Y4CrIr3 [P4/mmm] | ML-r2SCAN | magnetisation: 0.133 T
MnRh12Au8In3 [P3m1] | ML-r2SCAN | magnetisation: 0.015 T